Surrogate-model predictions

Q: What does ML-estimated HSE06 give for Co atom at an interstitial site, q = +1 in Al2O3 in C2/m (θ-phase)?
A: The migration barrier is 0.27 eV.

Task: estimate the estimated HSE06 result for the P_N-Sn_Al pair in wurtzite AlN in P63mc.
Answer: binding energy for all-neutral constituents 0.61 eV

Q: What does ML-HSE06 give for a complex of a Cl interstitial and a Co interstitial in diamond cubic Si in Fd-3m (remark: shallow levels aren't counted)?
A: The charge transition level (+1/0) below the conduction band minimum is 0.47 eV.

Task: estimate the estimated HSE06 result for the B_Ga-Mg_Ga pair in monoclinic Ga2O3 (remark: shallow levels aren't counted).
Answer: transition level above valence band (0/-1) 1.16 eV

Task: estimate the ML-estimated HSE06 result for boron on the gallium site paired with an extra, interstitial copper atom in α-GaN.
Answer: binding energy of the complex formed via B_Ga(0) + Cu_i(+1) → B_Ga–Cu_i(+1) 0.83 eV

Task: estimate the ML-HSE06 result for Pt substituting for Si with N at a site normally held by C as its nearest neighbour in 4H-SiC.
Answer: binding energy (positive if they attract) (N_C(+1) + Pt_Si(-2) → N_C–Pt_Si(-1)) 1.87 eV

Q: What does ML-predicted HSE06 give for La on Zr's site next to interstitial Li in monoclinic ZrO2 in P21/c?
A: The energy gain upon La_Zr(-1) + Li_i(+1) → La_Zr–Li_i(0) is 0.34 eV.

Task: estimate the estimated HSE06 result for the nearest-neighbour pair of Na occupying one Hf site and a single C atom replacing O in monoclinic HfO2.
Answer: binding energy (attraction positive) for C_O(+6) + Na_Hf(-3) → C_O–Na_Hf(+3) 4.64 eV

Q: What does ML-predicted HSE06 give for Hf on Zn's site next to interstitial Cu in wurtzite ZnO in P63mc?
A: The neutral complex dissociation energy is -0.48 eV.

Q: What does surrogate HSE06 give for Si on Ga's site next to interstitial Co in zinc-blende GaAs?
A: The binding energy (positive if they attract) (Si_Ga(+1) + Co_i(+1) → Si_Ga–Co_i(+2)) is -0.37 eV.

Q: What does estimated HSE06 give for substitutional lutetium on the scandium sublattice beside a gallium atom occupying a scandium site in cubic Sc2O3 (remark: shallow levels aren't counted)?
A: The CBM-referenced depth of ε(+1/0) is 5.25 eV.

Task: estimate the ML-predicted HSE06 result for the 1NN complex of Na at an interstitial site with Be at a site normally held by Si in low quartz (SiO2).
Answer: reaction energy gain for Be_Si(0) + Na_i(+1) → Be_Si–Na_i(+1) 0.67 eV